Estimated by a model fitted to DFT

formula  system  functional  remark  (-3/-5) level measured from the valence band maximum [eV]
monoclinic HfO2  Na_Hf-O_i complex  ML-predicted HSE06  shallow levels aren't counted  3.2